Machine-learning estimates, not calculations

* o-HfO2 in Pca21, scandium–beryllium defect pair (Sc_Hf–Be_i): ML-predicted HSE06 (remark: shallow levels aren't counted) (-3/-1) CTL above the VBM 5.62 eV
* wurtzite AlN in P63mc, titanium–hydrogen defect pair (Ti_Al–H_i): ML-predicted HSE06 (remark: shallow levels aren't counted) (-1/0) CTL above the VBM 4.36 eV
* corundum (Al2O3), chlorine–fluorine defect pair (Cl_O–F_i): ML-HSE06 (remark: shallow levels aren't counted) (0/+1) CTL above the VBM 1.4 eV
* 4H-SiC in P63mc, chlorine–gallium defect pair (Cl_Si–Ga_Si): surrogate HSE06 (remark: shallow levels aren't counted) (+1/+2) CTL above the VBM 1.25 eV
* wurtzite GaN, sulfur–vacancy defect pair (S_N–V_N): ML-estimated HSE06 (remark: shallow levels aren't counted) (0/+1) CTL above the VBM 2.57 eV
* zinc-blende SiGe, gallium–hydrogen defect pair (Ga_Ge–H_i), an ordered alloy: ML-estimated HSE06 (remark: shallow levels aren't counted) (-2/0) CTL above the VBM 1.04 eV